Estimates for ideal, clean interfaces

[estimated r2SCAN+rVV10] cubic NdTe(100)/cubic SnTe(100) stack (remark: this method failed a lab check: work of separation): work of separation per unit area = 0.99 J/m^2
[estimated r2SCAN+rVV10] cubic SrTl(111)/rhombohedral TeO3(01-12) stack (remark: this method failed a lab check: work of separation): work of separation per unit area = 4.23 J/m^2
[estimated r2SCAN+rVV10] rhombohedral RbSmS2(0001)/trigonal SnS2(0001) stack: work of separation per unit area = 0.3 J/m^2
[estimated r2SCAN+rVV10] TiAl(101) on Nb2C(01−12) (anti-CdI2 structure) (remark: this method has passed no lab check, and failed one on pairs that react): interface separation energy = 3.31 J/m^2
[estimated r2SCAN+rVV10] hexagonal NbSe2(0001)/hexagonal Hf2S(10-10) stack: work of separation per unit area = 1.37 J/m^2
[estimated r2SCAN+rVV10] cubic MgS(100)/cubic BaS(100) stack: work of separation per unit area = 0.44 J/m^2
[estimated r2SCAN+rVV10] cubic YRh2(110)/monoclinic Cu2SiS3(010) stack (remark: this method failed a lab check: work of separation): work of separation per unit area = 2.18 J/m^2
[estimated r2SCAN+rVV10] P6/mmm NbB2(0001) on Im-3m Fe(111): work of separation per unit area = 4.86 J/m^2
[estimated r2SCAN+rVV10] I-42d CaGeN2(001) on Fm-3m CaO(100): work of separation per unit area = 0.81 J/m^2
[estimated r2SCAN+rVV10] R-3m RbLuSe2(10-14) on I41/amd ZrSiO4(110): work of separation per unit area = 0.47 J/m^2
[estimated r2SCAN+rVV10] Os(0001) on top of C-terminated Ti3AlC(111) (remark: this method has passed no lab check, and failed one on pairs that react): interface separation energy = 5.76 J/m^2
[estimated r2SCAN+rVV10] tetragonal PbTiO3(100)/cubic NbFeSb(110) stack: work of separation per unit area = 1.74 J/m^2
[estimated r2SCAN+rVV10] Pbcm PbO(100) on P-3m1 CaMg2Bi2(0001): work of separation per unit area = 0.37 J/m^2
[estimated r2SCAN+rVV10] tetragonal V3B2(201)/cubic CsCl(110) stack (remark: this method failed a lab check: work of separation): work of separation per unit area = 0.68 J/m^2
[estimated r2SCAN+rVV10] cubic Li2S(110)/monoclinic LaTaO4(100) stack: work of separation per unit area = 1.31 J/m^2
[estimated r2SCAN+rVV10] orthorhombic Cu3Sn(001)/rhombohedral NaTlO2(10-14) stack (remark: this method failed a lab check: work of separation): work of separation per unit area = 0.81 J/m^2
[estimated r2SCAN+rVV10] hexagonal Ti2InN(10-10)/cubic HfPdSn(110) stack (remark: this method failed a lab check: work of separation): work of separation per unit area = 1.78 J/m^2
[estimated r2SCAN+rVV10] tetragonal RuO2(110)/cubic Pd(100) stack: work of separation per unit area = 2.01 J/m^2
[estimated r2SCAN+rVV10] cubic Na(110)/cubic Co2FeAl(100) stack: work of separation per unit area = 1.41 J/m^2
[estimated r2SCAN+rVV10] cubic LaRh2(100)/cubic TiRe(111) stack: work of separation per unit area = 4.16 J/m^2
[estimated r2SCAN+rVV10] cubic LaSe(100)/hexagonal MoP(10-10) stack: work of separation per unit area = 2.3 J/m^2
[estimated r2SCAN+rVV10] Pt(111) on top of KBr(001) (remark: this method failed a lab check: a work of adhesion's change between two substrates): interface separation energy = 0.61 J/m^2
[estimated r2SCAN+rVV10] cubic Ti3AlC(100)/tetragonal SrS2(112) stack (remark: this method failed a lab check: work of separation): work of separation per unit area = 2.62 J/m^2
[estimated r2SCAN+rVV10] cubic SrHg(100)/hexagonal Hf5Ge3(10-10) stack: work of separation per unit area = 2.24 J/m^2